formula  space group  system  method  remark  result
P63/mmc Ti(10-10) deposited on F-43m AlP(110)  -  -  ML-r²SCAN+rVV10 with HSE06 band edges  this method failed a lab check  electron barrier 0.6 eV
β-Al1.5In0.5O3/β-Al0.5In0.5GaO3 on β-Al0.75In0.5Ga0.75O3(010)  -  -  an ML model of a dielectric-dependent hybrid + SOC  this method failed a lab check  hole barrier from the first layer into the second -0.4 eV
monoclinic AlWO4  C2/m  F(O) defect  ML-DD-RSH-CAM  further charges may be stable  transition level above valence band (+1/0) 2.0 eV
tetragonal Mo2NbPd  P4/mmm  -  ML-r²SCAN  -  formation energy 0.0 eV/atom
cubic LaHfZrW  Fd-3m  -  ML-r²SCAN  -  shear modulus 31 GPa
cubic Nb6RuMg  Pm-3  (211) surface  ML-r²SCAN  -  work function 3.9 eV
triclinic LaAlSi7Te12  P1  -  ML-GGA-PBEsol  -  bulk modulus 11 GPa
monoclinic K3NbO4  P2/c  -  ML-r²SCAN  -  estimated band gap 4.3 eV
amorphous lutetium lanthanum oxynitride (Lu0.59La0.41O1.054N0.297)  -  -  ML-r²SCAN+rVV10  a learned potential made the glass  density 7.9 g/cm³
orthorhombic Sr3In3Ga2  Cmcm  (170) surface  an ML model of the study of adsorption in HSE06 (starting from r²SCAN+rVV10's structures)  -  adsorption energy of C by HSE06 3.5 eV
KTaO3–NaSbO3 heterointerface on BiAl0.5Sc0.5O3(001)  -  -  an ML model of a dielectric-dependent hybrid + SOC  this method failed a lab check  hole barrier from the first layer into the second 0.6 eV
monoclinic RhPd2Ga8  C2/m  -  ML-r²SCAN  -  resistivity at 300 K 31 μΩ cm